Within ML-HSE, amorphous Sb13S5Se82 (remark: a learned potential made the glass) is found to have an estimated band gap excluding tail states of 1.8 eV.

Within ML-r²SCAN, a-Si$_{0.84}$Y$_{0.16}$O$_x$N$_y$ (N/(N+O) = 0.4) (remark: a learned potential made the glass) is found to have an estimated E$_g$ (with band tails) of 3.5 eV.

amorphous Si73Mn27 oxide was studied in ML-r²SCAN (remark: a learned potential made the glass), where its estimated E$_g$ (with band tails) equals 3.2 eV.

Within ML-r²SCAN+D3, a-Ga$_{23}$Se$_4$Si$_{29}$Te$_{44}$ (remark: a learned potential made the glass) is found to have an estimated band gap excluding tail states of 1.4 eV.

Within ML-r²SCAN, a-Al$_{0.49}$Si$_{0.46}$La$_{0.05}$O$_x$N$_y$ (N/(N+O) = 0.39) (remark: a learned potential made the glass) is found to have an estimated E$_g$ (with band tails) of 3.2 eV.

a-As$_{51}$Ge$_{15}$S$_{26}$Te$_8$ was studied in ML-r²SCAN+D3 (remark: a learned potential made the glass), where its estimated band gap excluding tail states equals 1.4 eV.

a-Si$_{0.62}$Mg$_{0.29}$Ti$_{0.09}$O$_x$N$_y$ (N/(N+O) = 0.21) was studied in ML-r²SCAN (remark: a learned potential made the glass), where its estimated E$_g$ (with band tails) equals 2.4 eV.

Within ML-HSE, a-Al$_2$O$_3$-SiO$_2$-Y$_2$O$_3$ (33.3 mol% Al$_2$O$_3$ and 5.6 mol% Y$_2$O$_3$, balance SiO$_2$) (remark: a learned potential made the glass) is found to have an estimated E$_g$ (with band tails) of 5.7 eV.